At the ML-r²SCAN+rVV10 level, the (001) surface of CdNaP in P4/nmm shows an E_surf of 0.41 J/m^2.